YZrTi$_2$Tl$_3$Se$_9$ (space group C2/m)
functional: ML-r2SCAN+rVV10
transverse sound velocity: 1.8 km/s

Pt3S2 (space group R-3m)
functional: ML-r2SCAN+rVV10
transverse sound velocity: 2.1 km/s

Li$_2$CdSnSe$_4$ (space group Pmn2$_1$)
functional: ML-r²SCAN
transverse sound velocity: 1.7 km/s

Gd$_3$Bi$_2$B$_3$O$_{12}$ (space group P3$_1$)
functional: ML-r²SCAN
transverse sound velocity: 2.9 km/s

HfSiP (space group P4/nmm)
functional: ML-r²SCAN
transverse sound velocity: 3.4 km/s

Zr$_6$GeSb$_2$ (space group P$\bar{6}$2m)
functional: ML-r²SCAN
transverse sound velocity: 2.9 km/s

La2Pd4GeP3 (space group P-4m2)
functional: ML-r²SCAN
transverse sound velocity: 2.4 km/s

Y$_4$Al$_3$Ag (space group Pmm2)
functional: ML-r²SCAN
transverse sound velocity: 2.7 km/s